Learned estimates of DFT results for real and hypothetical materials.

Crystal  Theory  Remark  Mass density [g/cm³]
amorphous Co86Nb8Ta6  ML-r2SCAN meta-GGA  a learned potential made the glass  9.69